Co21Fe3Zr8Y16Ge32 (R3m) / ML-DFT-r2SCAN / wavelength at the reflectance minimum: 486 nm
Sc4CoNi5 (P4/mmm) / ML-DFT-r2SCAN / wavelength at the reflectance minimum: 489 nm
AlIrReTa (F-43m) / ML-DFT-r2SCAN / wavelength at the reflectance minimum: 462 nm
Sc5BCl8 (C2/m) / ML-DFT-r2SCAN / wavelength at the reflectance minimum: 465 nm